# ML estimates (not simulated directly)

formula & space group & case & theory & remark & result \\
\hline
amorphous Ge45Mg27Y25Al3 oxynitride with 23% N & - & - & ML-r²SCAN & a learned potential made the glass & predicted gap with tail states 3.06 eV \\
Zn$_2$Ti$_3$O$_8$ & P4$_3$32 & Rh$_\text{Ti}$ center & an ML model of the study of a defect (r2SCAN, against HSE06's band edges) & further charges may be stable & defect's formation energy in mid-gap, under the growth that favours it 0.81 eV \\
Li2Al2SiO6 & C222 & - & ML-r²SCAN & - & mean electron mass 0.53 m_e \\
NaGaS$_2$ & I$\bar{4}$2d & V$_\text{Ga}$ center & ML-HSE06 & further charges may be stable & transition level above valence band (+1/0) 1.39 eV \\
amorphous Si$_{30.2}$Ta$_{7.6}$O$_{28}$N$_{34.2}$ & - & - & ML-r2SCAN with HSE06's shift & a learned potential made the glass; this method failed a lab check & predicted Tauc gap 3.63 eV \\
TaTcNiB$_2$ & Imm2 & - & ML-PBEsol & - & predicted band gap 0.00 eV \\
C$_{12}$H$_8$CoN$_4$O$_2$ & P2$_1$/c & Nb$_\text{N}$ center, growth conditions most conducive to defect formation & ML-r2SCAN with HSE06 band edges & further charges may be stable & formation energy with Fermi level in mid gap 5.25 eV \\
Cs2NaGdF6 & Fm-3m & (331) surface & ML-r2SCAN+rVV10 & - & surface energy 0.50 J/m2 \\
hexagonal Pm(0001) on tetragonal NdOBr(001) & - & - & ML-r2SCAN+rVV10 with HSE06 band edges & this method failed a lab check; 4f levels left out & electron barrier 0.83 eV \\
Ag₅IrBi & #123 & - & ML-r²SCAN & - & energy of formation 0.17 eV/atom \\
TiCu/Ga$_2$AsP(001) contact & - & - & ML-r2SCAN with HSE06 band edges & this method failed a lab check & electron barrier 0.91 eV \\
BaRaMgMnO$_4$ & P3$_1$21 & - & ML-r2SCAN+U & - & shear modulus 39.8 GPa \\